Estimates, from a fitted model

For each compound: ML-estimated band gap [eV]; ML-estimated Debye temperature [K]; ML-estimated T_m [kelvin]; ML-estimated volume per atom [Å³]; ML-estimated formation enthalpy [eV/atom]
Fe₂P₀.₅V₀.₅O₅ 2.05, 502, 1546, 11.5, -2.02
NaInS₀.₂₇Se₁.₇₃ 2.55, 224, 1065, 24, -0.97
Ti2Tl2Sn4Sb12Te27 0.35, 168, 824, 31, -0.27
Cr₀.₆Nd₀.₄VO₄ (C2/m, monoclinic) 2.10, 435, 1717, 13.1, -2.67
K₉Mn₄H₃₂ 2.99, 334, 626, 13.0, -0.15
K6Ta3.35Nb0.65S22 1.97, 196, 961, 25, -0.99
GePdSe₃ 1.59, 177, 970, 24, -0.37
RbZn₂B₀.₉₅La₀.₀₅Br₂O₃ 5.86, 205, 1057, 23, -2.00
SrCr₂S₃.₉₂Se₀.₀₈ 1.36, 330, 1653, 19.7, -1.33
Cs2ZnGe2S6 3.18, 189, 1003, 28, -0.97
V₃O₄ 0.28, 599, 2139, 9.9, -2.52
Pd0.98Pt0.02O2 (Pbca) 0.75, 450, 1259, 10.7, -0.39
CsPbI₀.₄₁Br₂.₅₉ 2.29, 117, 813, 40, -1.37
Sr8.007Sn2.043Sb4.7694La3.1796Se24 1.19, 211, 1216, 28, -1.41
Ba₀.₈Zn₀.₂GeN₂ 2.96, 400, 1654, 15.3, -0.68
BaY₂NiSe₅ 1.00, 228, 1641, 25, -1.77